Rough figures, taken from calculations and perturbed at random.

Evaluating the association energy for Fermi level in the middle of the gap (positive = bound) for the La_Hf-B_Si complex in hafnon (hafnium(IV) silicate) with approximate DFT-HSE06 gives 0.32 eV.
Result for the V_W-V_Se complex in 2H-tungsten(IV) selenide (remark: the host may rearrange around v_Se–v_W(-2)), approximate DFT-HSE06 level, association energy for (V_Se-V_W)^2- formed from V_Se^0 + V_W^2- (positive = bound): 1.73 eV.
Q: What is the approximate PBE0 association energy for (W_Hf-V_Hf)^2- formed from W_Hf^2+ + V_Hf^4- (positive = bound) for W on Hf's site next to a vacancy of Hf in monoclinic HfO2 (P21/c) (remark: W_Hf–v_Hf can rearrange into a lower defect; v_Hf(-4) may not be converged)? A: 2.39 eV.
The value we adopt for the approximate PBE0 association energy for (Sc_Mg-V_Mg)^0 formed from Sc_Mg^+ + V_Mg^- (positive = bound) of the V_Mg-Sc_Mg complex in magnesium monoxide (Fm-3m) is about 0.60 eV.
The approximate DFT-HSE06 result for the association energy for Fermi level at the valence band maximum (positive = bound) of Re on W's site next to interstitial H in 2H-WS2 (P63/mmc) (remark: the donor level of Re_W is probably too deep) is -0.40 eV.
The approximate DFT-HSE06 number for the association energy for (Sn_Ga-H_i)^0 formed from Sn_Ga^+ + H_i^- (positive = bound) of the H_i-Sn_Ga complex in ZB gallium monoarsenide is about -0.2 eV.
The approximate DFT-r2SCAN association energy for (Mg_Zr-F_i)^- formed from Mg_Zr^0 + F_i^- (positive = bound) for the F_i-Mg_Zr complex in monoclinic zirconium oxide (P2_1/c) (remark: Mg_Zr–F_i(-1) can rearrange into a lower defect; Mg_Zr–F_i can rearrange into a lower defect; F_i can rearrange into a lower defect) is 1.40 eV.
With the approximate DFT-HSE06 functional, the association energy for Fermi level at the conduction band minimum (positive = bound) for B on Mg's site next to a vacancy of Mg in MgO (Fm-3m) (remark: some electrons of B_Mg(-2) may be the host's own) works out to about 0.7 eV.
With the approximate DFT-r2SCAN functional, the association energy for (La_Hf-Sc_Hf)^2+ formed from La_Hf^+ + Sc_Hf^+ (positive = bound) for the Sc_Hf-La_Hf complex in o-hafnium dioxide (Pca2_1) (remark: the host may rearrange around La_Hf–Sc_Hf(+2); the host may rearrange around La_Hf(+1); the host may rearrange around Sc_Hf(+1)) works out to about 0.39 eV.
For Ba on Hf's site next to W on Hf's site in monoclinic HfO2 (P21/c) (remark: the host may rearrange around Ba_Hf–W_Hf(+2); the host may rearrange around Ba_Hf(0)), approximate DFT-HSE06 gives the association energy for (Ba_Hf-W_Hf)^2+ formed from Ba_Hf^0 + W_Hf^2+ (positive = bound) as -0.01 eV.
For C on O's site next to Hf on Ga's site in beta-Ga2O3 (C2/m) (remark: the host may rearrange around C_O–Hf_Ga(+2)), we find the approximate DFT-HSE06 association energy for (C_O-Hf_Ga)^2+ formed from C_O^+ + Hf_Ga^+ (positive = bound) to be -0.5 eV.
In this work, the association energy for (Hf_In-W_In)^4+ formed from Hf_In^+ + W_In^3+ (positive = bound) for the W_In-Hf_In complex in bixbyite indium sesquioxide (Ia-3) (remark: Hf_In–W_In(+4) may not be converged) at the approximate DFT-r2SCAN level is -0.9 eV.
The approximate DFT-r2SCAN prediction for the association energy for (Cu_Zn-In_Zn)^+ formed from Cu_Zn^0 + In_Zn^+ (positive = bound) of the In_Zn-Cu_Zn complex in wurtzite zinc monoxide is 0.2 eV.
